Surrogate-model predictions for real and hypothetical materials

[ML-r2SCAN] KGdSiO4 in Pnma (remark: without LO-TO splitting): top optical phonon = 1015 cm-1
[ML-r2SCAN with hybrid band edges] a-La0.6Ga0.4O1.29N0.14 in contact with 4H-SiC (remark: a learned potential made the glass; this method failed a lab check): electron barrier = 0.11 eV
[ML-r2SCAN] Hf2GaC in P6_3/mmc, (10-11) slab: surface energy = 2.14 J/m2
[ML-r2SCAN] SrGaAl3 in I4mm, (110) slab: work function = 3.70 eV
[ML-r2SCAN] Ca7La5Zn12Ge6Ir3 in P31m: bulk modulus = 62 GPa
[ML-r2SCAN] Hf8TaMn2In2Mo4 in R3m: predicted band gap = 0.00 eV
[ML-r2SCAN+rVV10 with HSE06 band edges] 1L phosphorene on an Ir(100) electrode (remark: this method failed a lab check): electron barrier = 0.28 eV
[ML-r2SCAN] B in Pd at 650 K: free energy of segregation to grain boundaries = -0.32 eV
[ML-r2SCAN] Ba2Ga2O5 in Ima2: mean linear thermal expansion at 300 K = 11.4 ppm/K
[ML-r2SCAN+rVV10] Fd-3m Lu2Ti2O7(110) on F-43m ScPdSb(110) (remark: this method failed a lab check): work of separation = 1.00 J/m²
[ML-r2SCAN] NbRh3 deposited on CdSe(0001): interface energy = 1.01 J/m²
[ML-r2SCAN] Li3La7Sc7Mn3 in P63mc: phonon-limited resistivity at 300 K = 241 μΩ cm
[ML-HSE06 + SOC] HgxMg1−xS (x = 0.125)/InxGa1−xAs (x = 0.4375) interface on a (110) GaAs substrate (remark: this method failed a lab check): hole barrier from the first layer into the second = -2.24 eV
[ML-HSE06+D3] Cs3InS3 in C2/m: predicted band gap = 3.52 eV
[ML-r2SCAN] Sr3GaN3 in R-3, (01-12) slab: surface energy = 0.78 J/m2
[ML-r2SCAN] Zr3RhCu2 in P-3m1: phonon-limited resistivity at 300 K = 85 μΩ cm
[ML-r2SCAN and r2SCAN+rVV10] Ca2LuZn9InTeSe13 in Cc: static permittivity = 10.0
[ML-r2SCAN] Na2H3IO6 in R3, temperature: 300: mean lattice thermal conductivity with one isotope of each element at 300 K by the Boltzmann equation in r2SCAN = 1.88 W/(m K)
[ML-r2SCANh] RbNa2TaZnO5 in C2/c: static permittivity = 10.2
[ML-r2SCAN] amorphous GeSe (atomic ratio Ge:Se = 67:33) (remark: a learned potential made the glass): static dielectric constant = 21.6
[ML-r2SCAN with HSE06 band edges] AuAl2 deposited on 4H-SiC(0001) (remark: this method failed a lab check): electron barrier = 1.57 eV
[ML-r2SCAN+rVV10] P63/mmc Tm(0001) on F-43m GaN(111)A (remark: this method failed a lab check): work of separation = 4.37 J/m²
[ML-r2SCAN] CaTm6AlIn3Ge5 in P-62m: energy of formation = -0.76 eV/atom
[an ML model of a learned potential] amorphous Mg19Si18.3Ti2.4O60.3: density = 2.67 g/cm³